Ca3Y8Ga4Co21 [Cm] / ML-r²SCAN / cohesive energy 4.35 eV/atom
sodium neptunium oxide (Na4NpO5) [Pm] / ML-r²SCAN+U / largest atomic moment 1.03 μB
mercury cadmium zinc sulfide (Hg2CdZnS4) [I-42m], Sr substituting for Hg (Sr_Hg), Δμ at the growth limit of lowest defect ΔH_f / ML-r²SCAN with HSE06 band edges (remark: further charges may be stable) / formation energy with Fermi level at valence band top (charge +1) 1.01 eV
silver magnesium gallium fluoride (AgMg2GaF8) [C2/m] / ML-r²SCAN+U shifted to the HSE06 gap / onset of direct absorption at 10 per μm 7.97 eV
Ca2ZnHfS5 [Cmc21] / ML-r²SCAN+rVV10 and r²SCAN / largest shear d 13.8 pC/N
CaMg4Al4In2Au2 [Amm2] / ML-r²SCAN / Young's modulus 81 GPa
Ca2Sc2Sb2O [I4/mmm] / ML-r²SCAN / states at the Fermi level 0.449 per eV per atom
Y4F3Sn [Pmmn] / ML-r²SCAN / unscreened plasma energy of free electrons 2.25 eV
La5Si2Al [I4/mcm] / ML-r²SCAN / sunlight absorbed by an opaque piece 42.5 %
BaCa(TeO3)Cl2 [Pnma] / ML-HSE / predicted least direct gap 5.55 eV
AgRhSiF [P4/nmm] / ML-r²SCAN / transverse sound speed 2.11 km/s
Sr2Rh6GeSi [R-3m] / ML-r²SCAN / reflectance (450 nm) 54.0 %
intermetallic Y2Pt2Al [I4/mmm] / ML-r²SCAN / elastic constant (C11) 156 GPa
Ce6CuSn2 [P-62m] / ML-r²SCAN / cohesive energy with spin-orbit coupling 4.16 eV/atom
Ba2Li2AsP [P-6m2] / ML-r²SCAN+rVV10 / transverse sound speed 2.62 km/s
Ta4InPd4PtRh5 [P-43m] / ML-r²SCAN / universal anisotropy index 1.12